Values estimated by a neural network for materials that may not exist.

ML-r2SCAN with hybrid band edges run on amorphous Er0.7La0.3O1.5 on GaN (remark: a learned potential made the glass; this method failed a lab check; 4f levels left out) finished: CBM of Er0.7La0.3O1.5 relative to GaN = 1.51 eV
ML-r2SCAN with hybrid band edges run on film of a-HfO0.8N0.8 on WS2 monolayer (remark: a learned potential made the glass; this method failed a lab check) finished: CBM of Hf1O0.8N0.8 relative to WS2 = 1.24 eV
ML-r2SCAN with hybrid band edges run on amorphous Ca0.9Ti0.1O1.1 on Si (remark: a learned potential made the glass; this method failed a lab check) finished: CBM of Ca0.9Ti0.1O1.1 relative to Si = 1.24 eV
ML-r2SCAN with hybrid band edges run on film of a-Si0.8Al0.2O1.9 on 4H-SiC (remark: a learned potential made the glass; this method failed a lab check) finished: CBM of Si0.8Al0.2O1.9 relative to 4H-SiC = 2.57 eV
ML-r2SCAN with hybrid band edges run on film of a-Ge0.9Hf0.1O2 on MoTe2 monolayer (remark: a learned potential made the glass; this method failed a lab check) finished: CBM of Ge0.9Hf0.1O2 relative to MoTe2 = 0.26 eV
ML-r2SCAN with hybrid band edges run on film of a-La0.8Ti0.2O1.37N0.15 on Si (remark: a learned potential made the glass; this method failed a lab check) finished: CBM of La0.8Ti0.2O1.37N0.15 relative to Si = 1.58 eV
ML-r2SCAN with hybrid band edges run on amorphous Y0.9Ga0.1O1.5 on GaAs (remark: a learned potential made the glass; this method failed a lab check) finished: CBM of Y0.9Ga0.1O1.5 relative to GaAs = 1.64 eV
ML-r2SCAN with hybrid band edges run on film of a-Hf0.6Si0.4O1.22N0.52 on MoS2 monolayer (remark: a learned potential made the glass; this method failed a lab check) finished: CBM of Hf0.6Si0.4O1.22N0.52 relative to MoS2 = 1.98 eV